# Machine-learning estimates for possibly hypothetical materials (not calculations)

Calculations on the (001) surface of K3In2GaTe6 (space group I4/mcm) with ML-r²SCAN+rVV10 yield an ionization potential of 4.39 eV. Calculations on the (101) face of lutetium tungsten oxide Lu₂W₂O₉ (space group P2₁/c, monoclinic) with ML-r²SCAN+U yield an ionization potential of 7.65 eV.